Estimated by a model fitted to DFT

formula & functional & remark & work of separation [J/m²] \\
\hline
LaFeO$_3$(100) (Pnma) grown on Mg$_2$Si(110) (Fm-3m) & ML-estimated r2SCAN+rVV10 & - & 1.65 \\
P6/mmm ZrB2(10-11) on Pnma HfSi(110) & ML-estimated r2SCAN+rVV10 & - & 3.14 \\
R-3m Ti8C5(01-12) on I4/mmm Sr2ZnN2(001) & ML-estimated r2SCAN+rVV10 & this method failed a lab check: work of separation & 1.1 \\
Ni$_2$Si(100) (Pnma) grown on ZrS$_3$(001) (P2$_1$/m) & ML-estimated r2SCAN+rVV10 & this method failed a lab check: work of separation & 1.49 \\
P63/mmc NiAs(10-11) on R-3m PtCoO2(11-20) & ML-estimated r2SCAN+rVV10 & - & 2.11 \\
P63/mmc Ti2GaC(0001) on Im-3m V(100) & ML-estimated r2SCAN+rVV10 & - & 3.95 \\
Pb(110) (Fm-3m) grown on Ni$_3$Si(100) (Pm-3m) & ML-estimated r2SCAN+rVV10 & - & 2.86 \\
Zr$_5$Ge$_3$(10-10) (P6$_3$/mcm) grown on PrPt$_2$(100) (Fd-3m) & ML-estimated r2SCAN+rVV10 & - & 3.45 \\
TaS$_2$(0001) (P6$_3$/mmc) grown on K$_3$OI(100) (Pm-3m) & ML-estimated r2SCAN+rVV10 & this method failed a lab check: work of separation & 0.79 \\
K(110)/tetragonal zirconia-type HfO$_2$(001) interface & ML-estimated r2SCAN+rVV10 & this method failed a lab check: a work of adhesion's change between two substrates & 0.76 \\
Ti$_2$C(100) (Fd-3m) grown on In$_4$Te$_3$(010) (Pnnm) & ML-estimated r2SCAN+rVV10 & this method failed a lab check: work of separation & 1.39 \\
Pt(001)/HfGeO$_4$(112) interface & ML-estimated r2SCAN+rVV10 & this method failed a lab check: a work of adhesion's change between two substrates & 1.69 \\
ZrB$_2$(0001) (P6/mmm) grown on MoP(10-10) (P-6m2) & ML-estimated r2SCAN+rVV10 & - & 4.74 \\
CuS(0001) (P6$_3$/mmc) grown on Rh(100) (Fm-3m) & ML-estimated r2SCAN+rVV10 & - & 2.92 \\
Pt$_2$B(10-10) (P6$_3$/mmc) grown on MoSe$_2$(0001) (P6$_3$/mmc) & ML-estimated r2SCAN+rVV10 & this method failed a lab check: work of separation & 0.85 \\
CuAl(001) (C2/m) grown on AuSn$_4$(001) (Ccce) & ML-estimated r2SCAN+rVV10 & - & 1.86 \\